Estimates from a network trained on simulations for real and hypothetical materials.

Formula & Space group & System & Method & Remark & Result \\
\hline
orthorhombic SrCuScSe$_{2}$S & #63 & point defect Li$_\text{Sr}$ & ML-r²SCAN with HSE06 band edges & further charges may be stable & (0/−) acceptor level above the valence band 0.01 eV \\
CaIn2O4 & Pnma & (101) surface & ML-r²SCAN+U & - & E$_{vac}$ − E$_{VBM}$ 5.84 eV \\
triclinic NaAu(IO$_{3}$)$_{4}$ & #1 & - & ML-HSE06 & - & ion-clamped dielectric constant 3.80 \\
GaAs0.875Sb0.125/AlP on Al0.1875Ga0.8125P(001) & - & - & ML-HSE06+SOC & this method failed a lab check & hole barrier from the first layer into the second layer 1.59 eV \\
amorphous Sb oxynitride with 5% N & - & - & ML-r2SCAN & a learned potential made the glass & formation energy E$_{f}$ -1.62 eV/atom \\
Hf6Co3Bi7TeRh4 & P1 & (110) surface & ML-r2SCAN & - & E$_{surf}$ 1.14 J m⁻² \\
rhombohedral TaAs$_{3}$P$_{2}$F$_{18}$ & #166 & - & ML-r2SCAN & - & conduction-band effective mass 8.5 m0 \\
triclinic SnMo$_{4}$Os$_{2}$S$_{8}$ & #2 & - & ML-r²SCAN+rVV10 & - & bulk elastic modulus 89 GPa \\
monoclinic Cs$_{2}$LaDyS$_{4}$ & #10 & - & ML-HSE06 & 4f levels left out & estimated band gap E$_{g}$ 3.07 eV \\
monoclinic LuZnInGeN$_{4}$ & #7 & - & ML-r²SCAN+rVV10 & - & bulk elastic modulus 160 GPa \\
cubic Na$_{4}$Hg$_{3}$V$_{3}$O$_{12}$Cl & #218 & - & ML-r2SCAN & - & modulus of rigidity 10.6 GPa \\
orthorhombic Nd$_{2}$GeB$_{2}$O$_{8}$ & #60 & - & ML-r²SCAN0 & - & total (electronic + ionic) dielectric constant 10.7 \\
orthorhombic Nb$_{2}$PS$_{10}$ & #18 & point defect Se$_\text{S}$ & ML-r²SCAN+rVV10 with HSE06 band edges & further charges may be stable & (0/−) acceptor level above the valence band 2.23 eV \\
CsPrTeF2 & Pnma & - & ML-HSE06 & 4f levels left out & estimated band gap E$_{g}$ 2.85 eV \\
P4/mmm MnIr(101) on Fm-3m ZrO2(111), fit 2 & - & - & ML-r²SCAN+rVV10 with HSE06 band edges & this method failed a lab check & φ$_{Bn}$ 1.69 eV \\
SiGe (001)/PdSn interface & - & - & ML-r²SCAN with HSE06 band edges & this method failed a lab check & φ$_{Bn}$ 0.77 eV \\
Ni (111) (Fm$\bar{3}$m)/AgScSe$_{2}$ (10$\bar{1}$2) (P$\bar{3}$m1) stack & - & - & ML-r²SCAN+rVV10 with HSE06 band edges & this method failed a lab check & φ$_{Bn}$ 0.44 eV \\
melt-quenched amorphous As$_{32}$Ga$_{9}$Ge$_{10}$Se$_{49}$ & - & - & an ML model of a learned potential & - & volumetric mass density 4.43 g/cm^3 \\
CuZn(110) on TiO2(100) (rutile structure) & - & - & ML-r²SCAN+rVV10 & this method failed a lab check & ideal work of separation 0.62 J m⁻² \\
amorphous Si50Al44Y6 oxynitride with 33% N & - & - & ML-r2SCAN & a learned potential made the glass & formation energy E$_{f}$ -2.37 eV/atom \\
melt-quenched amorphous Al$_{0.68}$La$_{0.25}$Nb$_{0.07}$O$_{1.57}$ & - & - & ML-r²SCAN+rVV10 & a learned potential made the glass & Young's modulus E 112 GPa \\
orthorhombic Cr$_{3}$VC$_{3}$ & #63 & - & ML-r2SCAN & - & intrinsic resistivity at 300 K 63 μΩ cm \\
orthorhombic Lu$_{2}$Cu$_{10}$Te$_{4}$S$_{17}$ & #51 & lutetium diffusion via vacancies, ion charge: 2, path: the easiest & ML-r²SCAN+rVV10 on a learned potential's paths & - & migration barrier 1.80 eV \\
Ca3ZnTa2O9 & P-3m1 & (0001) surface & ML-r2SCAN & - & E$_{vac}$ − E$_{VBM}$ 5.38 eV \\